Output of a DFT surrogate for real and hypothetical materials (not simulated directly).

ML-DFT-HSE06 run on VIn₂O₄ (P1̄) finished: predicted band-gap energy = 0.66 eV
ML-r2SCAN+U run on Ga₄CdBaB₄O₁₄ (Cmcm) finished: bulk modulus = 115 GPa
ML-r2SCAN+rVV10 run on amorphous Ti49Ta40Bi11 oxide (remark: a learned potential made the glass) finished: Young's modulus = 98 GPa
ML-DFT-r2SCAN run on film of NbAl₃ on diamond (001) finished: specific interface energy γ_i = 4.08 J/m²
ML-DFT-r2SCAN run on amorphous Ta41Si38Y14Sc7 oxynitride with 40% N (remark: a learned potential made the glass) finished: formation energy per atom = -2.27 eV atom⁻¹
ML-DFT-r2SCAN run on film of GdSi₂ on AlGaAs₂ (001) finished: specific interface energy γ_i = -0.40 J/m²
ML-DFT-r2SCAN run on Dy2Si2O7 (Pnma) (remark: without LO-TO splitting) finished: highest phonon wavenumber at q = 0 (without LO–TO splitting) = 1084 cm⁻¹
ML-r2SCAN+rVV10 run on LaInSe₃ (R3m) finished: m_h* = 0.91 mₑ
ML-DFT-r2SCAN run on amorphous Al₂O₃-SiO₂-Y₂O₃ (molar ratio 31.9:51.9:16.3) (remark: a learned potential made the glass) finished: formation energy per atom = -3.21 eV atom⁻¹
ML-DFT-r2SCAN run on VK₂SbSe₂S₃ (P2₁/m), temp. 300 K finished: isotopically pure lattice thermal conductivity = 0.39 W/(m·K)
ML-r2SCAN+rVV10 run on Pd (100) contact to monolayer Sb₂Te₃ finished: ideal work of separation (unrelaxed) = 2.36 J/m²
an ML model of a learned potential run on amorphous Se₄₉Te₂₉Ga₁₃Sb₉ finished: density = 5.09 g/cm³
ML-r2SCAN+rVV10 run on AlNd₄Se₃ (I4/mmm) finished: shear modulus = 41.7 GPa
ML-r2SCAN+rVV10 with HSE06 band edges run on Fd3̄m YNi₂ (111) deposited on Pnma BaCu₂S₂ (001) (remark: this method failed a lab check) finished: electron Schottky barrier = 1.07 eV
ML-RPBE run on InNbO4 (C2/m), (001) surface finished: nitrogen adsorption energy calculated with the RPBE functional = 2.68 eV
ML-r2SCAN+rVV10 and HSE06 run on TeI₃ (P6₃/m) finished: high-frequency dielectric constant = 7.85
ML-DFT-r2SCAN run on NbNi5Cu2 (I4/mmm) finished: shear modulus = 87 GPa
ML-DFT-r2SCAN run on (321)-oriented Re₆Ra₄O₁₉ surface (I23) finished: surface energy per unit area = 1.00 J/m²
ML-r2SCAN+U run on FeVNb₄O₁₄ (Pmc2₁) finished: shear modulus = 58 GPa
an ML model of a dielectric-dependent hybrid + SOC run on LaGaO₃/LaAl₀.₇₅Sc₀.₂₅O₃ grown on KNbO₃(001) (remark: this method failed a lab check) finished: ΔE_v (LaGaO₃ relative to LaAl₀.₇₅Sc₀.₂₅O₃) = -0.05 eV
ML-DFT-r2SCAN run on TaWO2 (P63/mmc), (10-13) surface finished: work function = 4.14 eV
ML-DFT-HSE06 run on Bi₂RaF₈ (C2/m) finished: predicted band-gap energy = 5.80 eV
ML-DFT-r2SCAN run on bcc Rh, Sc at infinite dilution finished: heat of solution with respect to the pure elemental solute = -2.51 eV
ML-r2SCAN+rVV10 run on LaScC2 (P42/mmc) finished: shear modulus = 56 GPa